crystal, functional, electron barrier [eV]
Ir(111) on In2O3(11−20) (corundum structure), ML-r2SCAN+rVV10 with HSE06 band edges, -0.1
Tl(0001) on LaScO3(010) (orthorhombic perovskite structure), ML-r2SCAN+rVV10 with HSE06 band edges, 2.6
Cu(001) coating on cubic perovskite-type KTaO3(110), ML-r2SCAN+rVV10 with HSE06 band edges, -0.4
In(101) coating on litharge-type SnO(001), ML-r2SCAN+rVV10 with HSE06 band edges, -0.4
Tl(0001) on CaTiO3(100) (orthorhombic perovskite structure), ML-r2SCAN+rVV10 with HSE06 band edges, 0.2
Zn(0001) coating on GeO2(100) (rutile type), ML-r2SCAN+rVV10 with HSE06 band edges, -0.2
Al(111) coating on sinoite-type Si2N2O(010), ML-r2SCAN+rVV10 with HSE06 band edges, 3.8
V(110) coating on zircon-type HfSiO4(100), ML-r2SCAN+rVV10 with HSE06 band edges, 2.4
Cr(110) coating on orthorhombic perovskite-type LaScO3(010), ML-r2SCAN+rVV10 with HSE06 band edges, 2.2
Li(110) coating on B-type pentoxide-type Ta2O5(100), ML-r2SCAN+rVV10 with HSE06 band edges, 0.4
Pt3Sn(111) on BaO-ended BaSnO3(001) (cubic perovskite structure), ML-r2SCAN+rVV10 with HSE06 band edges, 0.3
Au(001) on Nb2O5(110) (B-type pentoxide structure), ML-r2SCAN+rVV10 with HSE06 band edges, 1.8
Pb(111) coating on X1 oxyorthosilicate-type La2SiO5(−101), ML-r2SCAN+rVV10 with HSE06 band edges, 2.8
Cu(001) coating on thortveitite-type Y2Si2O7(110), ML-r2SCAN+rVV10 with HSE06 band edges, 2.4
Nb(110) coating on Sn-ended orthorhombic perovskite-type CaSnO3(010), ML-r2SCAN+rVV10 with HSE06 band edges, 0.6
Al3Sc(111) coating on zircon-type HfSiO4(101), ML-r2SCAN+rVV10 with HSE06 band edges, 2.9
Na(110) coating on B-type pentoxide-type Ta2O5(111), ML-r2SCAN+rVV10 with HSE06 band edges, 0.4
Pt3Sn(111) coating on HfO2(100) (polar orthorhombic hafnia type), ML-r2SCAN+rVV10 with HSE06 band edges, 2.3
Ru(0001) coating on fluorite-type CdF2(111), ML-r2SCAN+rVV10 with HSE06 band edges, 0.6
Ta(110) coating on fluorite-type PbF2(111), ML-r2SCAN+rVV10 with HSE06 band edges, 2.3
Ti(0001) coating on rutile-type MgF2(100), ML-r2SCAN+rVV10 with HSE06 band edges, 2.4
Au(111) on ThO2(110) (fluorite structure), ML-r2SCAN+rVV10 with HSE06 band edges, 4.3
Rh(111) coating on ZrO2(210) (polar orthorhombic hafnia type), ML-r2SCAN+rVV10 with HSE06 band edges, 2.5
Pt(001) on Ta3N5(011) (pseudobrookite structure), ML-r2SCAN+rVV10 with HSE06 band edges, 0.6